# Machine-learning estimates for materials that may not exist

ML-r2SCAN + spin-orbit coupling gives monoclinic BaAl<sub>2</sub>InAgS<sub>6</sub> (space group Cc) a valence-band spin splitting of 2.77 meV.

ML-r2SCAN+rVV10 predicts that a cubic CaF<sub>2</sub>(111)/monoclinic V<sub>2</sub>O<sub>5</sub>(001) junction has an interface dipole of 0.11 eV.

ML-r2SCAN predicts that orthorhombic FeRhIr<sub>3</sub>Ni<sub>3</sub> (space group Pmmm) has a N(E<sub>F</sub>) including spin-orbit coupling of 1.01 per eV per atom.

ML-HSE06 + spin-orbit coupling predicts that the Al<sub>0.5625</sub>Ga<sub>0.4375</sub>As<sub>0.1875</sub>Sb<sub>0.8125</sub>/Cd<sub>x</sub>Mg<sub>1−x</sub>Se (x = 0.8125) interface, coherently strained to (001)-oriented InP has a predicted E<sub>g</sub>(Cd<sub>0.8125</sub>Mg<sub>0.1875</sub>Se) of 1.68 eV.